Task: estimate the ML-r²SCAN result for Co3RhSb4 (P4/mmm).
Answer: spectral width of the indefinite-permittivity range 0.000 eV

Q: What does ML-r²SCAN give for AlY2LiB8 (Amm2)?
A: The spectral width of the indefinite-permittivity range is 0.000 eV.

Q: What does ML-r²SCAN give for GaZn2PtZr4 (Cmce)?
A: The spectral width of the indefinite-permittivity range is 0.000 eV.

Q: What does ML-r²SCAN give for Al6MgY5 (Immm)?
A: The spectral width of the indefinite-permittivity range is 0.000 eV.

Task: estimate the ML-r²SCAN result for Ni2Au (P-3m1).
Answer: spectral width of the indefinite-permittivity range 0.000 eV

Task: estimate the ML-r²SCAN result for Sn3Ca4Ac3N2 (Cmmm).
Answer: spectral width of the indefinite-permittivity range 0.001 eV

Q: What does ML-r²SCAN give for ZnFeSc2P (P4/mmm)?
A: The spectral width of the indefinite-permittivity range is 0.000 eV.

Task: estimate the ML-r²SCAN result for Ba8Ca3InSbPd3 (R3m).
Answer: spectral width of the indefinite-permittivity range 0.000 eV

Q: What does ML-r²SCAN give for ZrPt12In3 (Cm)?
A: The spectral width of the indefinite-permittivity range is 0.000 eV.

Task: estimate the ML-r²SCAN result for Mo3TaZr2 (Cmmm).
Answer: spectral width of the indefinite-permittivity range 0.000 eV

Task: estimate the ML-r²SCAN result for Al3GaNb12 (Pmmm).
Answer: spectral width of the indefinite-permittivity range 0.000 eV

Q: What does ML-r²SCAN give for RhCr6Zr2Ca2Se (R-3m)?
A: The spectral width of the indefinite-permittivity range is 0.000 eV.

Q: What does ML-r²SCAN give for La3Mg2In (P-3m1)?
A: The spectral width of the indefinite-permittivity range is 0.000 eV.

Q: What does ML-r2SCAN+rVV10 give for SnNi2CrPSe8 (Fmmm)?
A: The spectral width of the indefinite-permittivity range is 0.000 eV.

Task: estimate the ML-r²SCAN result for La2SrB18 (P4/mmm).
Answer: spectral width of the indefinite-permittivity range 0.001 eV

Task: estimate the ML-r²SCAN result for ZnMg13 (C2/m).
Answer: spectral width of the indefinite-permittivity range 0.000 eV

Q: What does ML-r²SCAN give for Ir5Si3 (P63/mcm)?
A: The spectral width of the indefinite-permittivity range is 0.000 eV.

Q: What does ML-r²SCAN give for La3Sr2BaTe6 (P-4m2)?
A: The spectral width of the indefinite-permittivity range is 0.000 eV.

Q: What does ML-r²SCAN give for Ir7InZn4Y3Ca3 (Pmn21)?
A: The spectral width of the indefinite-permittivity range is 0.000 eV.

Task: estimate the ML-r²SCAN result for ThMoC2 (Pnma).
Answer: spectral width of the indefinite-permittivity range 0.000 eV

Q: What does ML-r²SCAN give for CoRh5Y6 (Immm)?
A: The spectral width of the indefinite-permittivity range is 0.000 eV.

Q: What does ML-r2SCAN+rVV10 give for CaCu5-type Ni5Th?
A: The spectral width of the indefinite-permittivity range is 0.000 eV.

Task: estimate the ML-r2SCAN+rVV10 result for Y5CSb2 (Pbam).
Answer: spectral width of the indefinite-permittivity range 0.000 eV

Task: estimate the ML-r²SCAN result for CrY6Ge (Amm2).
Answer: spectral width of the indefinite-permittivity range 0.000 eV

Task: estimate the ML-r²SCAN result for Rh5AlHf2 (Pbam).
Answer: spectral width of the indefinite-permittivity range 0.000 eV

Q: What does ML-r²SCAN give for Au12Ag2Ni7GaTi7 (C2/m)?
A: The spectral width of the indefinite-permittivity range is 0.000 eV.

Task: estimate the ML-r²SCAN result for Ir2CoTi (Cm).
Answer: spectral width of the indefinite-permittivity range 0.000 eV

Task: estimate the ML-r²SCAN result for RhCu4La (Cmmm).
Answer: spectral width of the indefinite-permittivity range 0.000 eV

Task: estimate the ML-r²SCAN result for PtNi2Fe2 (I4/mmm).
Answer: spectral width of the indefinite-permittivity range 0.000 eV

Task: estimate the ML-r²SCAN result for HfAs2 (P4/nmm).
Answer: spectral width of the indefinite-permittivity range 0.161 eV

Task: estimate the ML-r²SCAN result for Sr10Zn5Cd15Ga12Pt8 (P1).
Answer: spectral width of the indefinite-permittivity range 0.000 eV

Q: What does ML-r²SCAN give for Lu2Mg2GeSb (Cm)?
A: The spectral width of the indefinite-permittivity range is 0.000 eV.